ML estimates for possibly hypothetical materials (not calculations):

With ML-DFT-HSE06, we obtain for V_As in Ba₃Ga₃As₅ in R3̄c (remark: further charges may be stable) a (-/0) CTL above the VBM of 1.00 eV.

Calculations on Oᵢ in K₂W₂O₇ in P1̄ with ML-r2SCAN with HSE06 band edges (remark: further charges may be stable) yield a (-/0) CTL above the VBM of 2.78 eV.

With ML-DD-RSH-CAM, we obtain for N_S in ordered CuIn₀.₅Ga₀.₅S₂ in I4̄ (remark: further charges may be stable) a (-/0) CTL above the VBM of 1.47 eV.

Calculations on S_F in SrZrF₆ in Cmme with ML-DFT-HSE06 (remark: further charges may be stable) yield a (-/0) CTL above the VBM of 4.87 eV.

With ML-DFT-HSE06, we obtain for Bi-site vanadium in Bi₂S₃ in Pnma (remark: further charges may be stable) a (-/0) CTL above the VBM of 1.27 eV.

With ML-r2SCAN+rVV10 with HSE06 band edges, we obtain for Mn_Ga in ordered Al₀.₅Ga₀.₅As in P4̄m2 (remark: further charges may be stable) a (-/0) CTL above the VBM of 0.37 eV.

With ML-r2SCAN with HSE06 band edges, we obtain for Cr_Zn in ZnTaO₃F in P1̄ (remark: further charges may be stable) a (-/0) CTL above the VBM of 5.18 eV.

With ML-DFT-HSE06, we obtain for N_Se in ordered AgAl₀.₅Ga₀.₅Se₂ in I4̄ (remark: further charges may be stable) a (-/0) CTL above the VBM of 0.21 eV.